Surrogate-model predictions for known or invented materials:

Pb(001) deposited on Ta3N5(011) / ML-r2SCAN+rVV10 with HSE06 band edges / n-type Schottky barrier: 0.00 eV
Cu(111) deposited on ScPO4(100) / ML-r2SCAN+rVV10 with HSE06 band edges / n-type Schottky barrier: 2.10 eV
Cr(110) deposited on Ca-terminated CaZrO3(010) / ML-r2SCAN+rVV10 with HSE06 band edges / n-type Schottky barrier: 1.34 eV
Ru(0001) deposited on TiO2-terminated BaTiO3(001) / ML-r2SCAN+rVV10 with HSE06 band edges / n-type Schottky barrier: 0.16 eV
V(110) on Si2N2O(110) (sinoite structure) / ML-r2SCAN+rVV10 with HSE06 band edges / n-type Schottky barrier: 3.51 eV
Pt(111) deposited on ZrSiO4(100) / ML-r2SCAN+rVV10 with HSE06 band edges / n-type Schottky barrier: 2.81 eV
Zn(0001) deposited on baddeleyite-structured HfO2(001) / ML-r2SCAN+rVV10 with HSE06 band edges / n-type Schottky barrier: 1.33 eV
Pb(111) on Sr-ended SrSnO3(010) (orthorhombic perovskite structure) / ML-r2SCAN+rVV10 with HSE06 band edges / n-type Schottky barrier: 0.58 eV
Os(0001) deposited on BaO-terminated BaZrO3(001) / ML-r2SCAN+rVV10 with HSE06 band edges / n-type Schottky barrier: 2.42 eV
Pb(111) on LiYF4(112) (scheelite structure) / ML-r2SCAN+rVV10 with HSE06 band edges / n-type Schottky barrier: 3.74 eV
Ag(111) deposited on KBr(110) / ML-r2SCAN+rVV10 with HSE06 band edges / n-type Schottky barrier: 2.35 eV
Zn(0001) on LaInO3(010) (orthorhombic perovskite structure) / ML-r2SCAN+rVV10 with HSE06 band edges / n-type Schottky barrier: 1.53 eV
Pb(111) deposited on LiAlO2(100) / ML-r2SCAN+rVV10 with HSE06 band edges / n-type Schottky barrier: 2.32 eV
Ni(111) deposited on BaO(110) / ML-r2SCAN+rVV10 with HSE06 band edges / n-type Schottky barrier: 0.81 eV
Nb(110) deposited on CaWO4(001) / ML-r2SCAN+rVV10 with HSE06 band edges / n-type Schottky barrier: 1.14 eV
Sb(0001) deposited on ZnF2(110) / ML-r2SCAN+rVV10 with HSE06 band edges / n-type Schottky barrier: 0.85 eV
Tl(0001) on ZnO(10−10) (wurtzite structure) / ML-r2SCAN+rVV10 with HSE06 band edges / n-type Schottky barrier: -0.03 eV
Pt(111) deposited on AlPO4(10−12) / ML-r2SCAN+rVV10 with HSE06 band edges / n-type Schottky barrier: 3.72 eV
Pt(001) on ZnO(11−20) (wurtzite structure) / ML-r2SCAN+rVV10 with HSE06 band edges / n-type Schottky barrier: 0.57 eV
Sr(111) deposited on LiF(001) / ML-r2SCAN+rVV10 with HSE06 band edges / n-type Schottky barrier: 4.25 eV
TiN(001) deposited on LaGaO3(010) / ML-r2SCAN+rVV10 with HSE06 band edges / n-type Schottky barrier: 1.81 eV
Tl(0001) deposited on rutile-structured GeO2(110) / ML-r2SCAN+rVV10 with HSE06 band edges / n-type Schottky barrier: 0.34 eV
CuAu(101) deposited on LaAlO3(10−14) / ML-r2SCAN+rVV10 with HSE06 band edges / n-type Schottky barrier: 1.84 eV
NiAl(110) deposited on Y2O3(110) / ML-r2SCAN+rVV10 with HSE06 band edges / n-type Schottky barrier: 2.09 eV
Pb(111) on Al2SiO5(001) (andalusite structure) / ML-r2SCAN+rVV10 with HSE06 band edges / n-type Schottky barrier: 3.32 eV
Cr(110) deposited on BeO(10−10) / ML-r2SCAN+rVV10 with HSE06 band edges / n-type Schottky barrier: 4.99 eV
CuPd(110) deposited on corundum-structured In2O3(0001) / ML-r2SCAN+rVV10 with HSE06 band edges / n-type Schottky barrier: 0.15 eV
Nb(110) deposited on corundum-structured Ga2O3(01−12) / ML-r2SCAN+rVV10 with HSE06 band edges / n-type Schottky barrier: 0.63 eV
RuAl(110) deposited on Ta2O5(111) / ML-r2SCAN+rVV10 with HSE06 band edges / n-type Schottky barrier: 1.11 eV
Mo(110) deposited on Sr-terminated SrHfO3(010) / ML-r2SCAN+rVV10 with HSE06 band edges / n-type Schottky barrier: 1.75 eV
Fe(110) deposited on Li2O(110) / ML-r2SCAN+rVV10 with HSE06 band edges / n-type Schottky barrier: 3.13 eV
Sr(111) deposited on α-silicon nitride-structured Si3N4(0001) / ML-r2SCAN+rVV10 with HSE06 band edges / n-type Schottky barrier: 3.29 eV